Machine-learning estimates, not calculations

According to surrogate r2SCAN+rVV10, the scheelite-type CaZnF₄(112)/trigonal MgBr₂(0001) interface has a work of separation of 0.26 J m⁻².

According to surrogate r2SCAN+rVV10, the B-terminated HfB₂(0001) (aluminium diboride type)/Hf(0001) interface (remark: this method has passed no lab check, and failed one on pairs that react) has a work of separation of 7.71 J m⁻².

According to surrogate r2SCAN+rVV10, Pm-3m NbIr3(110) on Pm-3m LaZn(100) has a work of separation of 4.51 J m⁻².

At the surrogate r2SCAN+rVV10 level, the cubic SrMg(111)/orthorhombic SrZnO₂(001) interface (remark: this method failed a lab check: work of separation) shows a work of separation of 1.48 J m⁻².

According to surrogate r2SCAN+rVV10, P6/mmm ZrB2(10-11) on Pmmn TaNi3(001) has a work of separation of 4.1 J m⁻².

At the surrogate r2SCAN+rVV10 level, P42/mnm CoGa3(111) on P-421m BaSe3(100) (remark: this method failed a lab check: work of separation) shows a work of separation of 1.32 J m⁻².

According to surrogate r2SCAN+rVV10, Cu(001) on HfSi(111) (FeB structure) (remark: this method has passed no lab check, and failed one on pairs that react) has a work of separation of 3.01 J m⁻².

According to surrogate r2SCAN+rVV10, Pm-3m HfIr3(100) on I-42d ZnSnP2(100) (remark: this method failed a lab check: work of separation) has a work of separation of 3.72 J m⁻².

According to surrogate r2SCAN+rVV10, the MoSi2-type TaNi₂(001)/L10 MnPt(101) interface has a work of separation of 3.95 J m⁻².

At the surrogate r2SCAN+rVV10 level, P6/mmm La10Si8O3(10-10) on Fm-3m YB12(111) shows a work of separation of 3.1 J m⁻².

According to surrogate r2SCAN+rVV10, TiN(001) on Hf-ended SrHfO3(010) (orthorhombic perovskite structure) (remark: this method failed a lab check: a work of adhesion's change between two substrates) has a work of separation of 2.43 J m⁻².

At the surrogate r2SCAN+rVV10 level, Pm-3m Ba3SnO(111) on I41/amd Mo2N(100) shows a work of separation of 1.81 J m⁻².

At the surrogate r2SCAN+rVV10 level, Fd-3m LuIr2(111) on Fm-3m Rh2P(111) shows a work of separation of 3.28 J m⁻².

According to surrogate r2SCAN+rVV10, the LaInO₃(100) (orthorhombic perovskite type)/Al₃Sc(111) interface (remark: this method failed a lab check: a work of adhesion's change between two substrates) has a work of separation of 2.03 J m⁻².

At the surrogate r2SCAN+rVV10 level, the hexagonal Ru(101̄0)/cubic TbHg(100) interface shows a work of separation of 4.09 J m⁻².

According to surrogate r2SCAN+rVV10, the δ-UO₃(110)/tetragonal CuGaTe₂(110) interface has a work of separation of 0.92 J m⁻².

At the surrogate r2SCAN+rVV10 level, the monoclinic AlWO₄(201̄)/orthorhombic KAuO₂(010) interface shows a work of separation of 0.38 J m⁻².

At the surrogate r2SCAN+rVV10 level, the CsCl-type PrHg(110)/tetragonal BaWO₄(001) interface (remark: this method failed a lab check: work of separation) shows a work of separation of 0.86 J m⁻².

According to surrogate r2SCAN+rVV10, the cubic SrMg(100)/tetragonal Mo₅Si₃(100) interface has a work of separation of 2.69 J m⁻².

According to surrogate r2SCAN+rVV10, the monoclinic Ir₄Si₅(100)/hexagonal Zr(101̄0) interface has a work of separation of 4.01 J m⁻².

According to surrogate r2SCAN+rVV10, the L12 NbRh₃(100)/hexagonal Dy(101̄0) interface has a work of separation of 4.16 J m⁻².

At the surrogate r2SCAN+rVV10 level, the CsCl-type PrHg(111)/hexagonal ScB₂(101̄1) interface shows a work of separation of 2.15 J m⁻².

According to surrogate r2SCAN+rVV10, Im-3m Mo(100) on P63/mmc Nb2GaC(0001) has a work of separation of 4.88 J m⁻².

At the surrogate r2SCAN+rVV10 level, the tetragonal Ta₂Si(112)/rocksaline MgMoN₂(101̄0) interface (remark: this method failed a lab check: work of separation) shows a work of separation of 2.78 J m⁻².